Rough figures, taken from calculations and perturbed at random

Formula & Space group & System & Theory & Remark & Result \\
\hline
monoclinic HfO$_{2}$ & - & lutetium–copper defect pair ($\mathrm{Lu_{Hf}}$–$\mathrm{Cu_{i}}$) & approximate HSE & - & transition level below conduction band (0/-2) 0.91 eV \\
rutile SnO$_{2}$ & P4$_{2}$/mnm, tetragonal & fluorine–gallium defect pair (FO–GaSn) & approximate HSE & - & binding energy (positive if they attract) (F_O(+1) + Ga_Sn(-1) → F_O–Ga_Sn(0)) 0.99 eV \\
bixbyite In$_{2}$O$_{3}$ & - & gallium–vacancy defect pair (GaIn–VIn) & approximate HSE & the host may rearrange around Ga_In–v_In(+1); the host may rearrange around v_In(+1) & binding energy (positive if they attract) (Ga_In(0) + v_In(+1) → Ga_In–v_In(+1)) 0.38 eV \\
ZrHfO$_{4}$ & Pc, monoclinic & nitrogen–scandium defect pair (NO–ScHf), an ordered alloy & approximate HSE & - & binding energy (positive if they attract) (N_O(+2) + Sc_Hf(-1) → N_O–Sc_Hf(+1)) 0.49 eV \\
diamond-cubic Si & Fd$\bar{3}$m, cubic & $\mathrm{Ti_{i}}$ migration, q = +1, unpaired electrons: 3 & approximate r²SCAN & - & migration barrier (in all three dimensions) 1.89 eV \\
cuprite Cu$_{2}$O & - & copper divacancy (VCu–VCu) & approximate HSE & the host may rearrange around v_Cu(0) & binding energy (positive if they attract) (v_Cu(0) + v_Cu(0) → v_Cu–v_Cu(0)) 0.05 eV \\
alpha-quartz SiO2 & P3221 & C on O's site next to Mg on Si's site & approximate HSE & C_O–Mg_Si(-3) may not be converged & transition level above valence band (-2/-3) 6.45 eV \\
diamond-cubic Ge & Fd$\bar{3}$m, cubic & $\mathrm{Mn_{i}}$ migration, q = +2, unpaired electrons: 5 & approximate HSE & - & migration barrier (in all three dimensions) 0.59 eV \\
2H-WS$_{2}$ & - & tungsten divacancy (VW–VW) & approximate HSE & the host may rearrange around v_W–v_W(-1) & binding energy (positive if they attract) (v_W(-1) + v_W(0) → v_W–v_W(-1)) 2.2 eV \\
wurtzite AlN & P6$_{3}$mc, hexagonal & lithium–titanium defect pair (LiAl–TiAl) & approximate HSE & - & transition level above valence band (0/-1) 1.17 eV \\
wurtzite BeO & P63mc & B on Be's site next to B on Be's site & approximate HSE & the host may rearrange around B_Be–B_Be(-4); B_Be–B_Be(-4) may not be converged & transition level above valence band (-2/-4) 7.53 eV \\
zinc blende GaP & F$\bar{4}$3m, cubic & $\mathrm{Ca_{i}}$ migration, q = +2 & approximate HSE & - & migration barrier (in all three dimensions) 1.98 eV \\
α-SnO & - & fluorine–nitrogen defect pair (FO–NO) & approximate HSE & - & binding energy (positive if they attract) (Fermi level at the conduction band's bottom) 0.21 eV \\
InGaZnO4 & P2/m & interstitial F next to interstitial H, an ordered alloy & approximate HSE & F_i can rearrange into a lower defect & binding energy (positive if they attract) (Fermi level at mid-gap) 0.86 eV \\
cubic Y$_{2}$O$_{3}$ & - & calcium–zirconium defect pair (CaY–ZrY) & approximate HSE & - & transition level below conduction band (-1/-2) -0.18 eV \\
4H-SiC & - & phosphorus–titanium defect pair (PSi–TiSi) & approximate HSE & - & binding energy (positive if they attract) (between neutral defects) 0.7 eV \\
θ-Al2O3 & C2/m & Hf on Al's site next to Hf on Al's site & approximate HSE & - & binding energy (positive if they attract) (Hf_Al(+1) + Hf_Al(+1) → Hf_Al–Hf_Al(+2)) -0.15 eV \\
hexagonal GaN & - & aluminum–scandium defect pair (AlGa–ScGa) & approximate HSE & - & binding energy (positive if they attract) (between neutral defects) 0.15 eV \\
WC-type TaN & P$\bar{6}$m2, hexagonal & diffusion of tantalum-site cobalt via tantalum vacancies & approximate r²SCAN & - & migration barrier (within the (0 0 1) plane) 2.98 eV \\
2H-WSe$_{2}$ & - & oxygen–phosphorus defect pair (OSe–PSe) & approximate HSE & - & binding energy (positive if they attract) (Fermi level at the conduction band's bottom) 0.28 eV \\
rhombohedral AlLaO$_{3}$ & R$\bar{3}$c, rhombohedral & diffusion of oxygen-site chlorine via oxygen vacancies, q = +3 & approximate r²SCAN & The guest and the vacancy have formal charges of one sign, so they may repel, and be kept together only by the definition & migration barrier (in all three dimensions) 0.99 eV \\
MgO & Fm-3m & vanadium migration by the interstitial mechanism, rock-salt, charge +2, unpaired electrons: 3 & approximate r²SCAN & In r2SCAN a form with the displaced host atom further from the guest, or the host further rearranged, lies up to 0.2 eV below the lowest compact form & migration barrier (in all three dimensions) 1.59 eV \\
CaF2 & Fm-3m & As migration by the interstitial mechanism, fluorite-type, charge +3 & approximate r²SCAN & 3 of the search's elastic bands or relaxations gave no result, which could hide a lower path; r2SCAN's barrier changed by -0.37 eV from the smaller supercell to the larger, so it may not be converged in the cell's size; The lowest form's or the saddle's largest moves, in the smaller cell and then in HSE06, add up to over 0.8 Å, so HSE06's value is less sure & migration barrier (in all three dimensions) 2.12 eV \\
HfSiO4 & I41/amd & Al on Si's site next to Al on Si's site & approximate HSE & - & binding energy (positive if they attract) (Al_Si(0) + Al_Si(0) → Al_Si–Al_Si(0)) 0.73 eV \\
beta-Ga$_{2}$O$_{3}$ & C2/m, monoclinic & indium–oxygen defect pair ($\mathrm{In_{Ga}}$–$\mathrm{O_{i}}$) & approximate HSE & the host may rearrange around In_Ga–O_i(+2) & binding energy (positive if they attract) (In_Ga(0) + O_i(+1) + h⁺ → In_Ga–O_i(+2)) 0.6 eV \\
cubic GaAs & - & boron–zinc defect pair (BGa–ZnGa) & approximate HSE & - & binding energy (positive if they attract) (B_Ga(0) + Zn_Ga(-1) → B_Ga–Zn_Ga(-1)) -0.25 eV \\
garnet Al$_{5}$Y$_{3}$O$_{12}$ & Ia$\bar{3}$d, cubic & $\mathrm{Sb_{i}}$ migration, q = +5 & approximate r²SCAN & In r2SCAN a form with the displaced host atom further from the guest, or the host further rearranged, lies up to 0.6 eV below the lowest compact form & migration barrier (in all three dimensions) 2.51 eV \\
wurtzite ZnO & - & copper–vacancy defect pair (CuZn–VO) & approximate HSE & - & binding energy (positive if they attract) (Cu_Zn(0) + v_O(0) + e⁻ → Cu_Zn–v_O(-1)) 1.01 eV \\
tetragonal TiSrO$_{3}$ & - & sodium–scandium defect pair (NaSr–ScTi) & approximate HSE & sensitive to the host's soft mode; the perfect host can distort, which the reference lacks & binding energy (positive if they attract) (Na_Sr(-1) + Sc_Ti(-1) → Na_Sr–Sc_Ti(-2)) -0.21 eV \\
hexagonal La$_{2}$O$_{3}$ & P$\bar{3}$m1, trigonal & fluorine–zirconium defect pair (FO–ZrLa) & approximate HSE & a level of F_O(0) may be missing & binding energy (positive if they attract) (F_O(0) + Zr_La(-1) → F_O–Zr_La(-1)) 0.58 eV \\
zinc blende AlAs & F$\bar{4}$3m, cubic & $\mathrm{Ag_{i}}$ migration, q = +1 & approximate HSE & - & migration barrier (in all three dimensions) 0.63 eV \\
monoclinic ZrO$_{2}$ & - & chlorine–niobium defect pair (ClO–NbZr) & approximate HSE & - & transition level above valence band (0/-1) 4.84 eV \\